Approximate values: calculated results with some random noise added.

In the case of a nearest-neighbor Va_N–S_N pair in 2H-aluminum nitride, the binding energy (positive if they attract) (between neutral defects) from approximate hybrid DFT (HSE06) is 1.67 eV.
The approximate hybrid DFT (HSE06) data give the binding energy (positive if they attract) (Mn_Ga(+1) + F_i(+1) → Mn_Ga–F_i(+2)) for a nearest-neighbor Fᵢ–Mn_Ga pair in wurtzite gallium(III) nitride (remark: Mn_Ga–F_i can rearrange into a lower defect; F_i can rearrange into a lower defect) as 0.10 eV.
Within approximate hybrid DFT (HSE06), the binding energy (positive if they attract) (between neutral defects) for a nearest-neighbor Va_W–Cl_S pair in 2H-tungsten disulphide (P6₃/mmc, hexagonal) comes to about 3.3 eV.
Method: approximate r2SCAN+rVV10 with HSE06 band edges; property: hole barrier from the lower sheet into the upper; structure: the cadmium bromide/MoTeS vdW heterojunction (remark: this method failed a lab check: barrier for holes); value: 1.64 eV.
Checked the approximate DFT (r2SCAN) migration barrier (in all three dimensions) for N migration by the interstitial mechanism in Al2O3 (R-3c, corundum, charge -3) and got about 2.36 eV.
Method: approximate DFT (r2SCAN); property: top of the highest hop in which the guest moves; structure: diffusion of Ni-site Nb via Ni vacancies in fluorite-type nickel disilicide (remark: The r2SCAN search in 96 sites also met a path whose top is at only about 2.6 eV); value: about 2.53 eV.
Approximate hybrid DFT (HSE06) predicts the transition level below conduction band (0/-2) for Y on Zr's site next to Y on Zr's site in monoclinic ZrO2 (P21/c) to be about 3.6 eV.
